Learned estimates of DFT results for materials that may not exist (not simulated directly)

rhombohedral SrHf(LaO₃)₂ [R3̄c], gold on the lanthanum site, in the growth that favours it most
functional: ML-r2SCAN with HSE06 band edges
remark: further charges may be stable
formation energy (charge +1, Fermi level at VBM): 1.14 eV

rhombohedral Zr₄PdCuZn₂ [R3̄m]
functional: ML-DFT-r2SCAN
electronic DOS at the Fermi energy: 0.77 per eV per atom